Machine-learning estimates for materials that may not exist (not calculations):

amorphous Zn90Hf10 oxide / ML-r2SCAN (remark: a learned potential made the glass) / εs: 13.5
amorphous Hf68B32 oxynitride with 60% N / ML-r2SCAN (remark: a learned potential made the glass) / εs: 19.8
amorphous 48.1Ta2O5–44.4GeO2–7.4SiO2 (mol%) / ML-r2SCAN (remark: a learned potential made the glass) / εs: 13.0
a-Si48N29H23 (mass density 2.021 g cm⁻³) / ML-r2SCAN (remark: a learned potential made the glass) / εs: 8.0
a-Al0.52Hf0.38Si0.1O0.747N0.662 / ML-r2SCAN (remark: a learned potential made the glass) / εs: 14.5
amorphous 45.2Al2O3–41.3HfO2–13.5Sc2O3 (mol%) / ML-r2SCAN (remark: a learned potential made the glass) / εs: 13.2
amorphous 62.5ZrO2–33.3SnO2–4.2In2O3 (mol%) / ML-r2SCAN (remark: a learned potential made the glass) / εs: 19.3
amorphous Si80Al12Zr8 oxide / ML-r2SCAN (remark: a learned potential made the glass) / εs: 4.64